Approximate values from a learned model for possibly hypothetical materials (not first-principles results):

* tetragonal CoNiPd2 in I4/mmm: ML-PBEsol ρ(300 K) 3.1 μΩ cm
* tetragonal MnFeIr2W2 in P4/mmm: ML-r2SCAN ρ(300 K) 20 μΩ cm
* YScGe2 in P-62m: ML-PBEsol ρ(300 K) 34 μΩ cm
* Zr7Ni13Sn6Au in Pmmn: ML-r2SCAN ρ(300 K) 76 μΩ cm
* tetragonal Ga4P3O in I-42m: ML-r2SCAN ρ(300 K) 53 μΩ cm
* hexagonal Zr2Ni3Si in P63/mmc: ML-PBEsol ρ(300 K) 52 μΩ cm
* trigonal Hf4VInC3S4 in P-3m1: ML-PBEsol with spin–orbit coupling ρ(300 K) 51 μΩ cm
* orthorhombic Hf7Fe31Si19 in Pnma: ML-r2SCAN ρ(300 K) 160 μΩ cm
* rhombohedral Ca3Ru4 in R-3: ML-r2SCAN ρ(300 K) 101 μΩ cm
* Rh2GaSb in I4/mmm: ML-PBEsol ρ(300 K) 16 μΩ cm
* tetragonal PdIn4 in I4/mmm: ML-r2SCAN ρ(300 K) 13 μΩ cm
* cubic HfSb in Fm-3m: ML-PBEsol ρ(300 K) 28 μΩ cm
* orthorhombic ZrV3Si3GeAs4 in Pmm2: ML-r2SCAN ρ(300 K) 44 μΩ cm
* Li3Au in I4/mmm: ML-PBEsol ρ(300 K) 14 μΩ cm
* Pt5Au4 in I4/mmm: ML-PBEsol ρ(300 K) 10 μΩ cm
* cubic EuCoAg3 in Pm-3m: ML-PBEsol ρ(300 K) 16 μΩ cm
* RhZrTe4 in P2/c: ML-r2SCAN ρ(300 K) 133 μΩ cm
* hexagonal HfI3 in P63/mcm: ML-PBEsol with spin–orbit coupling ρ(300 K) 143 μΩ cm
* PrRh3H2 in P6/mmm: ML-r2SCAN ρ(300 K) 24 μΩ cm
* orthorhombic GdTa2C3 in Immm: ML-r2SCAN ρ(300 K) 36 μΩ cm
* monoclinic La4Ni5Zn2 in P2/m: ML-r2SCAN ρ(300 K) 69 μΩ cm
* tetragonal Nd3Mg6V4Mo2 in I4/mmm: ML-PBEsol ρ(300 K) 70 μΩ cm
* monoclinic YRh2B2C in Pm: ML-PBEsol ρ(300 K) 20 μΩ cm
* monoclinic NiPdSi2 in P21/m: ML-r2SCAN ρ(300 K) 15 μΩ cm
* trigonal Ni3S8 in P-3m1: ML-r2SCAN ρ(300 K) 39 μΩ cm
* cubic SAl3B in Pm-3m: ML-PBEsol with spin–orbit coupling ρ(300 K) 32 μΩ cm
* tetragonal HfAu2 in I4/mmm: ML-r2SCAN ρ(300 K) 19 μΩ cm
* orthorhombic Co2Ru5Pt5W4 in C222: ML-PBEsol with spin–orbit coupling ρ(300 K) 37 μΩ cm
* triclinic La9Te8S4 in P1: ML-r2SCAN ρ(300 K) 128 μΩ cm
* orthorhombic Sr4Al5Si6 in Cmc21: ML-r2SCAN ρ(300 K) 91 μΩ cm
* hexagonal Mg2YSiC8 in P6/mmm: ML-PBEsol ρ(300 K) 10 μΩ cm
* orthorhombic Li2Hf2Fe2Ge in Pmc21: ML-r2SCAN ρ(300 K) 67 μΩ cm